Within ML-r2SCAN+rVV10, CuNiCoSnS<sub>4</sub> (P1) is found to have a bulk modulus of 79 GPa.
SrVCrO6 (P-1) was studied in ML-r2SCAN+U, where its bulk modulus equals 75 GPa.
Within ML-r2SCAN meta-GGA, Co<sub>3</sub>Cu (P-6m2) is found to have a bulk modulus of 204 GPa.
Within ML-r2SCAN meta-GGA, Y<sub>2</sub>Au<sub>5</sub>Sn<sub>5</sub> (Pmmm) is found to have a bulk modulus of 85 GPa.
Sc<sub>2</sub>OSe<sub>2</sub> (P2<sub>1</sub>/c) was studied in ML-r2SCAN meta-GGA, where its bulk modulus equals 90 GPa.
SrSnB<sub>2</sub>PdW<sub>3</sub> (P-6m2) was studied in ML-r2SCAN meta-GGA, where its bulk modulus equals 154 GPa.
Within ML-r2SCAN+U, Ra2CrPaO6 (Fm-3m) is found to have a bulk modulus of 149 GPa.
Within ML-r2SCAN meta-GGA, Co2PdPt (P4/nmm) is found to have a bulk modulus of 212 GPa.
Within ML-r2SCAN meta-GGA, Zr<sub>3</sub>TaCo<sub>14</sub>PtSe (P4/mmm) is found to have a bulk modulus of 166 GPa.
Li<sub>12</sub>ZnBiP<sub>4</sub>O<sub>20</sub> (Pnma) was studied in ML-r2SCAN meta-GGA, where its bulk modulus equals 76 GPa.
Li<sub>6</sub>GdZr<sub>3</sub>I<sub>19</sub>F (R3m) was studied in ML-r2SCAN+rVV10, where its bulk modulus equals 14.2 GPa.
YPdSi2 (Cmcm) was studied in ML-r2SCAN meta-GGA, where its bulk modulus equals 123 GPa.
CuSiO<sub>4</sub> (P2/m) was studied in ML-r2SCAN+rVV10, where its bulk modulus equals 91 GPa.
Within ML-r2SCAN meta-GGA, Ti<sub>5</sub>C<sub>4</sub>O (I4/m) is found to have a bulk modulus of 258 GPa.
Within ML-r2SCAN meta-GGA, PbGe<sub>7</sub>Zr<sub>8</sub>O<sub>32</sub> (I-42m) is found to have a bulk modulus of 214 GPa.
TiRhPt<sub>2</sub> (P4/mmm) was studied in ML-r2SCAN meta-GGA, where its bulk modulus equals 261 GPa.